ML-r²SCAN gives hexagonal TeO₃ (P6/mmm) a non-SOC r2SCAN band gap of 1.27 eV.